- monoclinic In2MgLa2 in C2/m, monoclinic: ML-DFT-r2SCAN volume 30.4 Å³ per atom
- tetragonal CuCo2NbC in P4/mmm, tetragonal: ML-DFT-r2SCAN mean interband ε2 from 800 to 2500 nm 35.9
- tetragonal praseodymium oxybromide in P4/nmm, tetragonal, Y_{Pr}, at the chemical potential limit most favorable to the defect: ML-r²SCAN+rVV10 with HSE06 band edges (remark: further charges may be stable) formation energy with Fermi level at valence band top (charge +1) -0.49 eV
- triclinic RaSb2Cl12 in P1, triclinic: ML-r²SCAN+rVV10 shifted to the HSE06 gap onset of direct absorption at 10 per μm 3.84 eV